Formula, Method, Remark, Electron barrier [eV]
monolayer PdSe2 on W(110), ML-r²SCAN+rVV10 with HSE06 band edges, this method failed a lab check, 1.14